# Neural-network predictions

ML-r²SCAN+rVV10 run on film of lithium peroxide (10-10) (P63/mmc) on silica(110) (I-42d) (remark: this method failed a lab check) finished: work of separation = 1.43 J/m²
an ML model of a dielectric-dependent hybrid with spin–orbit coupling run on lanthanum scandate/Ba0.5Pb0.5HfO3 heterojunction on a (001) BaSnO3 substrate (remark: this method failed a lab check) finished: hole barrier from the first layer into the second = -0.38 eV
ML-r²SCAN+rVV10 run on amorphous As8Se78Ga14 (remark: a learned potential made the glass) finished: Young's modulus = 16.9 GPa
ML-r²SCAN+rVV10 with HSE06 band edges run on selenium(10-10) (P3121) on top of bismuth metasilicate (110) (Cmc21), lattice match 2 finished: valence offset (film less substrate) = 0.90 eV
ML-r2SCAN meta-GGA run on Al-Zn-Ga-Cu compound AlZn5Ga4Cu4 (space group I-4, no. 82) finished: formation energy = -0.05 eV per atom
ML-r2SCAN meta-GGA run on a-Si–Ga–O–N (28.2 at.% Si, 12.1 at.% Ga, 29.8 at.% O and 29.8 at.% N) (remark: a learned potential made the glass) finished: static dielectric constant = 8.1
ML-r²SCAN+rVV10 run on a-Ti–In–Sc–Zr–O (17.4 at.% Ti, 13.1 at.% In, 4.7 at.% Sc, 1.1 at.% Zr and 63.7 at.% O) (remark: a learned potential made the glass) finished: Young's modulus = 119 GPa
ML-r2SCAN meta-GGA run on CuGeHo3S7 (space group P63, no. 173) finished: electronic permittivity = 7.13